Within ML-r2SCAN+rVV10, amorphous Ta51Ti37Ba12 oxide (remark: a learned potential made the glass) is found to have a formation energy E_f of -3.19 eV/atom.